Estimates, from a fitted model

Columns: ML-estimated indentation hardness [GPa]; ML-estimated linear thermal expansion coefficient [10⁻⁶/K]; ML-estimated formation enthalpy [eV/atom]
Ti₀.₈₂W₀.₁₈C: 33.0 7.6 -0.8
Al₄MgTe₇: 2.22 11 -0.72
AsTe₃Tl₄: 0.94 22 -0.23
GaW₃: 11.3 6.1 -0.03
Ti0.82Nb0.1Al0.9936Si0.0864: 5.2 11 -0.48
Gd₂MgO₁₀Pt₂Si: 9.1 7.1 -2.5
NbTiY: 2.08 9 -0.02
Li13P4: 3.01 22 -0.77